Estimates for ideal, clean interfaces

According to surrogate r²SCAN+rVV10, Mg(0001) on an ilmenite-structured MgTiO₃(0001) substrate (remark: this method failed a lab check: a work of adhesion's change between two substrates) has a reversible work per unit area to separate the interface into two free surfaces of 0.66 J/m2.

At the surrogate r²SCAN+rVV10 level, YB₆(111) (Pm3̄m) deposited on BN(0001) (P6₃/mmc) (remark: this method failed a lab check: work of separation) shows a work per unit area to separate the interface into two free surfaces of 0.34 J/m2.

According to surrogate r²SCAN+rVV10, BaMoO₄(112) (I4₁/a) deposited on Bi₂GeO₅(100) (Cmc2₁) has a work per unit area to separate the interface into two free surfaces of 1 J/m2.

According to surrogate r²SCAN+rVV10, Ti₆O(0001) (P3̄1c) deposited on SmRh(111) (Pm3̄m) has a work per unit area to separate the interface into two free surfaces of 3.91 J/m2.